Surrogate-model predictions

* Fm-3m NdTe(100) on Pnma LaAsTe(101): ML-predicted r2SCAN+rVV10 (remark: this method failed a lab check: work of separation) work of separation 0.7 J/m^2
* P21/m Nb2Se3(10-1) on Fm-3m Li2S(110): ML-predicted r2SCAN+rVV10 (remark: this method failed a lab check: work of separation) work of separation 0.39 J/m^2
* tetragonal barium tungstate (101) with a 3C-Ag(110) overlayer: ML-predicted r2SCAN+rVV10 (remark: this method failed a lab check: work of separation) work of separation 0.5 J/m^2
* trigonal gallium arsenate (0001) with a trigonal magnesium bromide (0001) overlayer: ML-predicted r2SCAN+rVV10 work of separation 0.28 J/m^2
* orthorhombic IrGe(011) with a tetragonal Zr$_{3}$Si(100) overlayer: ML-predicted r2SCAN+rVV10 work of separation 4.14 J/m^2
* 3C-Ag(111) with an orthorhombic V$_{2}$B$_{3}$(010) overlayer: ML-predicted r2SCAN+rVV10 work of separation 2.85 J/m^2
* hexagonal zirconium(0001) with a trigonal discandium carbide (0001) overlayer: ML-predicted r2SCAN+rVV10 work of separation 3.19 J/m^2
* tetragonal tantalum tetratelluride (100) with a rhombohedral trinickel diselenide (10$\bar{1}$1) overlayer: ML-predicted r2SCAN+rVV10 work of separation 0.51 J/m^2
* Pm-3n Mo3Ge(100) on Pm-3m ZrIr3(100): ML-predicted r2SCAN+rVV10 work of separation 5.31 J/m^2
* orthorhombic perovskite potassium niobate (010) with a trigonal Zr$_{5}$Te$_{6}$(10$\bar{1}$1) overlayer: ML-predicted r2SCAN+rVV10 (remark: this method failed a lab check: work of separation) work of separation 0.91 J/m^2
* Cmcm ZrGe2(010) on Fm-3m LuN(100): ML-predicted r2SCAN+rVV10 (remark: this method failed a lab check: work of separation) work of separation 1.41 J/m^2
* orthorhombic rhodium(III) oxide (010) with a B32 LiGa(110) overlayer: ML-predicted r2SCAN+rVV10 (remark: this method failed a lab check: work of separation) work of separation 2.72 J/m^2
* Al-terminated Ti$_{2}$AlN(0001) with a scandium(0001) overlayer: ML-predicted r2SCAN+rVV10 (remark: this method has passed no lab check, and failed one on pairs that react) work of separation 3.01 J/m^2
* hexagonal Ti$_{2}$GaC(0001) with a cubic LuRh$_{2}$(110) overlayer: ML-predicted r2SCAN+rVV10 work of separation 4.65 J/m^2
* tetragonal dicobalt boride (211) with a body-centered cubic molybdenum(110) overlayer: ML-predicted r2SCAN+rVV10 work of separation 5.11 J/m^2
* Fdd2 Sr3P4(100) on F-43m BAs(110): ML-predicted r2SCAN+rVV10 work of separation 1.11 J/m^2
* I4/mcm Ta2Ni(211) on Pm-3m ThRh3(111): ML-predicted r2SCAN+rVV10 work of separation 4.86 J/m^2
* B-terminated aluminum diboride (0001) with an antimony(0001) overlayer: ML-predicted r2SCAN+rVV10 (remark: this method has passed no lab check, and failed one on pairs that react) work of separation 0.51 J/m^2
* orthorhombic CaAg(111) with a B2 TmTl(100) overlayer: ML-predicted r2SCAN+rVV10 work of separation 1.83 J/m^2
* rhombohedral bismuth(01$\bar{1}$2) with an orthorhombic V$_{3}$B$_{4}$(001) overlayer: ML-predicted r2SCAN+rVV10 work of separation 2.76 J/m^2
* R-3m RbErO2(0001) on R-3m SmSI(0001): ML-predicted r2SCAN+rVV10 work of separation 0.28 J/m^2
* hexagonal Ti$_{2}$GaC(0001) with an A15 Nb$_{3}$Au(110) overlayer: ML-predicted r2SCAN+rVV10 work of separation 4.06 J/m^2
* I41md NbAs(001) on Pnnm Ti2Se(010): ML-predicted r2SCAN+rVV10 work of separation 3.91 J/m^2
* P63/mcm Hf5Ge3(0001) on Pm-3m LaMg(100): ML-predicted r2SCAN+rVV10 work of separation 2.38 J/m^2